Machine-learning estimates, not calculations

orthorhombic Ni3B(010) deposited on hexagonal Be(0001)
functional: estimated r²SCAN+rVV10
work of separation: 4.74 J/m²

cubic TiC(100) deposited on rhombohedral NiS(10-11)
functional: estimated r²SCAN+rVV10
work of separation: 1.77 J/m²

trigonal La2O3(01-11) deposited on orthorhombic Na2PtO2(011)
functional: estimated r²SCAN+rVV10
work of separation: 0.57 J/m²

P63/mmc MoSe2(0001) on I41/amd BaCu2O2(100)
functional: estimated r²SCAN+rVV10
work of separation: 0.57 J/m²